{"compound": "YbCl2", "space_group": "Pbca", "system": "at 300 K", "method": "ML-DFT (r2SCAN)", "κ_lat without phonon-isotope scattering [W m-1 K-1]": 1.20}